# Approximate values from a learned model for real and hypothetical materials (not simulated directly)

We ran ML-HSE06 on Ca6GeSe6S2 [P1] and found that its optical dielectric constant is 5.25.
When As2 Fe5 Mn3 O44 Sb12 [#65] is calculated with ML-HSE06, the estimated band gap is 1.83 eV.
When the point defect F_O in Na1 O2 Pr1 [#14] is calculated with ML-HSE06 (remark: further charges may be stable; 4f levels left out), the (+1/0) CTL above the VBM is 4.64 eV.
We ran ML-r2SCAN on the neutral point defect V_Li in Li1 Rh1 Sb1 [#216] (in the lithium-rich limit) and found that its E_form is 1.26 eV.
We ran ML-HSE06 + SOC on the junction between In0.125Ga0.875As and Si0.09375Ge0.90625 on Al0.9375Ga0.0625As(001) (remark: this method failed a lab check) and found that its valence band offset (In0.125Ga0.875As relative to Si0.09375Ge0.90625) is -0.45 eV.
We ran ML-r2SCAN on Co52 Pt7 Si1 [#100] and found that its bulk modulus K is 216 GPa.
We ran ML-r2SCAN on a learned potential's paths on migration of the Pd vacancy in Pd3 Si2 Y1 [#12] (path: the easiest) and found that its migration energy is 1.44 eV.
We ran ML-r2SCAN+rVV10 on a bilayer of PdSeS (remark: this method failed a lab check) and found that its ideal work of separation is 0.413 J/m2.